Task: estimate the ML-r²SCAN result for a (12-31) slab of hexagonal In₄Ag₆Sr (space group P-6, hexagonal).
Answer: vacuum work function 3.85 eV

Task: estimate the ML-PBEsol result for a (111) slab of cubic ScRu₂ (space group Fm-3m, cubic).
Answer: vacuum work function 3.68 eV

Q: What does ML-r²SCAN give for a (0001) slab of trigonal In₂Si (space group P-3, trigonal)?
A: The vacuum work function is 3.94 eV.

Task: estimate the ML-r²SCAN result for a (210) slab of cubic PdPbS (space group P2₁3, cubic).
Answer: vacuum work function 4.51 eV

Q: What does ML-r²SCAN give for a (0001) slab of hexagonal Hf₃GaN₂ (space group P6₃/mmc, hexagonal)?
A: The vacuum work function is 4.46 eV.

Q: What does ML-r²SCAN give for a (101) slab of tetragonal PbNbLi₂ (space group P4/nmm, tetragonal)?
A: The vacuum work function is 3.25 eV.

Task: estimate the ML-r²SCAN result for a (10-10) slab of rhombohedral GaMn₈ (space group R-3, rhombohedral).
Answer: vacuum work function 4.06 eV

Task: estimate the ML-r²SCAN result for a (101) slab of orthorhombic Ag₂PO₄ (space group Fddd, orthorhombic).
Answer: vacuum work function 6.28 eV

Task: estimate the ML-r²SCAN result for a (11-20) slab of hexagonal CdAg₄Ba (space group P-6m2, hexagonal).
Answer: vacuum work function 3.51 eV

Q: What does ML-r²SCAN give for the (40-1) surface of InTi4O4 (space group C2/m)?
A: The vacuum work function is 3.53 eV.

Task: estimate the ML-r²SCAN result for the (21-30) surface of YSc2 (space group P6/mmm).
Answer: vacuum work function 3.22 eV

Task: estimate the ML-r²SCAN result for a (310) slab of tetragonal Ti₄ScN₄ (space group I4/m, tetragonal).
Answer: vacuum work function 2.84 eV

Task: estimate the ML-r²SCAN result for a (001) slab of tetragonal AlFeGe (space group P4/nmm, tetragonal).
Answer: vacuum work function 4.56 eV

Task: estimate the ML-r²SCAN result for the (011) surface of NbCo (space group Pmma).
Answer: vacuum work function 4.15 eV

Task: estimate the ML-r²SCAN result for a (0001) slab of rhombohedral Al₂Pt₃ (space group R-3m, rhombohedral).
Answer: vacuum work function 4.94 eV

Q: What does ML-r²SCAN give for a (010) slab of orthorhombic Ir₅Sn (space group Cmmm, orthorhombic)?
A: The vacuum work function is 4.68 eV.

Task: estimate the ML-r²SCAN result for the (10-12) surface of ZrV2 (space group P63/mmc).
Answer: vacuum work function 3.58 eV

Task: estimate the ML-r²SCAN result for a (0001) slab of rhombohedral Zr₃N₂ (space group R-3c, rhombohedral).
Answer: vacuum work function 4.34 eV

Q: What does ML-r2SCAN+rVV10 give for a (110) slab of tetragonal PmAg₃Bi₂Te₄Mo₂ (space group P4/mmm, tetragonal)?
A: The vacuum work function is 4.25 eV.

Q: What does ML-r²SCAN give for a (20-21) slab of trigonal Pt₃Fe₃Zn₂Mn₂Pr₅ (space group P3, trigonal)?
A: The vacuum work function is 3.10 eV.

Q: What does ML-r2SCAN+rVV10 give for a (110) slab of orthorhombic Pd₂Te (space group Ama2, orthorhombic)?
A: The vacuum work function is 4.83 eV.

Task: estimate the ML-r²SCAN result for a (311) slab of cubic Ru₂WMg (space group Fm-3m, cubic).
Answer: vacuum work function 3.89 eV

Task: estimate the ML-r²SCAN result for a (110) slab of tetragonal ordered Ag₂Te₀.₅Se₂.₅ (space group I4/m, tetragonal).
Answer: vacuum work function 5.10 eV

Q: What does ML-r²SCAN give for a (201) slab of orthorhombic La₄Se₃ (space group Cmmm, orthorhombic)?
A: The vacuum work function is 2.48 eV.

Q: What does ML-r²SCAN give for a (001) slab of monoclinic Zn₃AuY (space group P2₁/m, monoclinic)?
A: The vacuum work function is 4.01 eV.

Task: estimate the ML-r²SCAN result for a (111) slab of tetragonal V₅GeIn₂ (space group I4/mcm, tetragonal).
Answer: vacuum work function 4.15 eV

Task: estimate the ML-PBEsol result for a (110) slab of tetragonal Bi₂Nb₂ZrCa (space group I4/mmm, tetragonal).
Answer: vacuum work function 3.55 eV

Q: What does ML-r²SCAN give for the (001) surface of MnCo2Si5B3W2 (space group Pmma)?
A: The vacuum work function is 4.70 eV.

Task: estimate the ML-r²SCAN result for a (0001) slab of hexagonal Hf₂TeCl₂ (space group P6₃/mmc, hexagonal).
Answer: vacuum work function 3.12 eV

Q: What does ML-r²SCAN give for a (10-10) slab of hexagonal vanadium nitride (VN) (space group P6₃/mmc, hexagonal)?
A: The vacuum work function is 3.91 eV.

Task: estimate the ML-r²SCAN result for a (310) slab of tetragonal Ti₃B₂ (space group P4/mbm, tetragonal).
Answer: vacuum work function 3.84 eV

Task: estimate the ML-r²SCAN result for the (100) surface of Pt5AuAs (space group P4/mmm).
Answer: vacuum work function 5.21 eV